{"compound": "AlAg₅Zn₇", "space_group": "Imm2", "method": "ML-r2SCAN", "imaginary part of the dielectric constant due to interband transitions at 1 eV": 66}
{"compound": "Pb₄InPC₂", "space_group": "P6̄m2", "method": "ML-r2SCAN", "imaginary part of the dielectric constant due to interband transitions at 1 eV": 19.6}
{"compound": "ScCoAl₃", "space_group": "Pnma", "method": "ML-r2SCAN", "imaginary part of the dielectric constant due to interband transitions at 1 eV": 34.0}
{"compound": "NbPtCuZn", "space_group": "P2", "method": "ML-r2SCAN", "imaginary part of the dielectric constant due to interband transitions at 1 eV": 40.3}
{"compound": "Al₂V₉Cu₆PdRh₅", "space_group": "Pbam", "method": "ML-r2SCAN", "imaginary part of the dielectric constant due to interband transitions at 1 eV": 49.8}
{"compound": "Hf₄ZnGaSn₂", "space_group": "P6̄m2", "method": "ML-r2SCAN", "imaginary part of the dielectric constant due to interband transitions at 1 eV": 28.2}
{"compound": "LiLaPd6B", "space_group": "F-43m", "method": "ML-r2SCAN", "imaginary part of the dielectric constant due to interband transitions at 1 eV": 26.2}
{"compound": "Co2Au4Cr", "space_group": "C2/m", "method": "ML-r2SCAN", "imaginary part of the dielectric constant due to interband transitions at 1 eV": 40.4}